Estimates, from a fitted model

Columns: ML-estimated mean atomic volume [Å³]; ML-estimated T_m [kelvins]
K2CrH2F5O, 13.3, 870
CaGdInS4, 24, 1500
NiAuF5 (nickel gold fluoride), 13.3, 800
GaH4C6Se2Br4O, 19.3, 490
GaGe12O5, 19.5, 920
LiAlH2CO5, 9.3, 850
YbAgAs2O7 [P21/c], 13.6, 1400
CaNiScSe3 (calcium nickel scandium selenide), 21, 1500
RbLi2BS3, 22, 830
Y5Mg5Al12Mn4Si6, 17.7, 1400
rhombohedral La5Fe2P6 (lanthanum iron phosphide) [R-3m, rhombohedral], 23, 1800
cubic Ba12Be17O29 (barium beryllium oxide) [F-43m, cubic], 13.3, 2000
Nd8EuCu3O16 (neodymium europium copper oxide), 13.8, 2000
Ru2Br5O4, 22, 540
NdTa2WV3O16, 14.0, 1600
CsSbH3COF9, 14.3, 400
Rb4ZnGe14 (rubidium zinc germanide), 26, 830
C4H3CdI2O2, 17.2, 590
ZrSnINCl2, 26, 860
Rh16S7, 14.4, 1500
HoCuTe2ClO6, 16.3, 1200
Sr3S2O9, 13.3, 1500
Pr2Al3Ge5 (praseodymium aluminum germanide), 21, 1200
intermetallic CaIr5, 16.9, 2200
Gd4Ge2S3O7, 15.5, 1800
GaH4C6S2OCl4, 17.2, 450
Sr2BeSb2 (strontium beryllium antimonide), 30, 1400
Sn4OI6, 35, 620
Sr2Zn2CrS2O2, 16.9, 1600
C4H4Cl, 11.0, 420
Sb2Pb2Se4O15, 14.8, 1000
intermetallic LaNd2, 35, 1200